According to ML-r2SCAN+rVV10 with HSE06 band edges, interstitial H (H_i) in monoclinic Se5Te (space group C2, no. 5) (in the growth that favours it most) (remark: further charges may be stable) has a formation energy (EF = Eg/2) of 1.6 eV.

At the ML-r2SCAN+rVV10 with HSE06 band edges level, a Cl vacancy (V_Cl) in monoclinic C11H7Cl2NS (space group P2_1, no. 4) (in the growth that favours it most) (remark: further charges may be stable) shows a formation energy (EF = Eg/2) of 1.6 eV.

At the ML-r2SCAN with HSE06 band edges level, La on Al's site in Ru3Al2Si3 (space group P-1) (in the growth that favours it most) (remark: further charges may be stable) shows a formation energy (EF = Eg/2) of 3.0 eV.

According to ML-r2SCAN with HSE06 band edges, interstitial H (H_i) in rhombohedral F2La2OSe (space group R-3m, no. 166) (in the growth that favours it most) (remark: further charges may be stable) has a formation energy (EF = Eg/2) of 1.3 eV.

According to ML-r2SCAN with HSE06 band edges, a Se-on-Ca antisite (Se_Ca) in orthorhombic As2Ca9Se6 (space group Cmcm, no. 63) (in the growth that favours it most) (remark: further charges may be stable) has a formation energy (EF = Eg/2) of 2.5 eV.

According to ML-r2SCAN with HSE06 band edges, Cs on Ba's site in Ba2Si3O8 (space group P21/c) (in the growth that favours it most) (remark: further charges may be stable) has a formation energy (EF = Eg/2) of 0.2 eV.

According to ML-r2SCAN with HSE06 band edges, Ca on Cu's site in CaCuSe (space group P63/mmc) (in the growth that favours it most) (remark: further charges may be stable) has a formation energy (EF = Eg/2) of 2.7 eV.

According to ML-r2SCAN with HSE06 band edges, a substitutional F impurity at the O site (F_O) in tetragonal Al4GeO8 (space group P4_2/nnm, no. 134) (in the growth that favours it most) (remark: further charges may be stable) has a formation energy (EF = Eg/2) of 0.5 eV.